Task: estimate the ML-r2SCAN+rVV10 with HSE06 band edges result for Te vacancy in Ge5Te4Se (space group Imm2) (remark: further charges may be stable).
Answer: charge-state transition level (0/-) referenced to the VBM 0.00 eV

Task: estimate the ML-DD-RSH-CAM result for Li$_{Zn}$ in ZnBeSi$_{2}$N$_{4}$ (space group I$\bar{4}$) (remark: further charges may be stable).
Answer: charge-state transition level (0/-) referenced to the VBM 1.42 eV

Task: estimate the ML-hybrid DFT (HSE06) result for Ga$_{Ge}$ in GeBi$_{2}$Te$_{10}$As$_{6}$S$_{3}$ (space group P$\bar{1}$) (remark: further charges may be stable).
Answer: charge-state transition level (0/-) referenced to the VBM 0.25 eV

Task: estimate the ML-hybrid DFT (HSE06) result for Cl on O's site in CsSm(CO3)2 (space group C2/c) (remark: further charges may be stable; 4f levels left out).
Answer: charge-state transition level (0/-) referenced to the VBM 3.72 eV

Task: estimate the ML-r2SCAN with HSE06 band edges result for Li$_{Zn}$ in ordered Mg$_{0.75}$Zn$_{0.25}$O (space group C2/m) (remark: further charges may be stable).
Answer: charge-state transition level (0/-) referenced to the VBM 0.80 eV

Q: What does ML-r2SCAN with HSE06 band edges give for N$_{O}$ in BaSr$_{2}$(CO$_{3}$)$_{2}$F$_{2}$ (space group Cmcm) (remark: further charges may be stable)?
A: The charge-state transition level (0/-) referenced to the VBM is 3.05 eV.

Task: estimate the ML-r2SCAN with HSE06 band edges result for Ca$_{Ba}$ in post-aragonite BaCO$_{3}$ (remark: further charges may be stable).
Answer: charge-state transition level (0/-) referenced to the VBM 5.63 eV

Q: What does ML-hybrid DFT (HSE06) give for F$_{Se}$ in ordered CdSe$_{0.5}$S$_{0.5}$ (space group P$\bar{4}$m2) (remark: further charges may be stable)?
A: The charge-state transition level (0/-) referenced to the VBM is 1.79 eV.

Q: What does ML-hybrid DFT (HSE06) give for V$_{Se}$ in ordered Sn$_{0.5}$Ge$_{0.5}$Se (space group Pmc2$_{1}$) (remark: further charges may be stable)?
A: The charge-state transition level (0/-) referenced to the VBM is 0.80 eV.

Q: What does ML-r2SCAN with HSE06 band edges give for N$_{Al}$ in ordered Sc$_{0.125}$Al$_{0.875}$N (space group Pbcm) (remark: further charges may be stable)?
A: The charge-state transition level (0/-) referenced to the VBM is 2.59 eV.

Task: estimate the ML-DD-RSH-CAM result for K$_{Ba}$ in Ba$_{2}$SrTeO$_{6}$ (space group R$\bar{3}$) (remark: further charges may be stable).
Answer: charge-state transition level (0/-) referenced to the VBM 1.87 eV

Q: What does ML-hybrid DFT (HSE06) give for a Li-on-Pr substitution in Pr2USe5 (space group Pnma) (remark: further charges may be stable; 4f levels left out)?
A: The charge-state transition level (0/-) referenced to the VBM is 0.13 eV.